Properties predicted by machine learning for materials that may not exist (not simulated directly).

At the ML-r²SCAN level, amorphous Hf67Ba33 oxide (remark: a learned potential made the glass) shows an ε(0) of 16.2.
At the ML-r²SCAN level, 23.5Ta2O5–32.1GeO2–27.2ZrO2–17.3HfO2 glass (mol%) (remark: a learned potential made the glass) shows an ε(0) of 15.2.
At the ML-r²SCAN level, 74.2SrO–25.8Ta2O5 glass (mol%) (remark: a learned potential made the glass) shows an ε(0) of 13.7.
At the ML-r²SCAN level, amorphous Sb23Ge14S26Se37 (remark: a learned potential made the glass) shows an ε(0) of 13.7.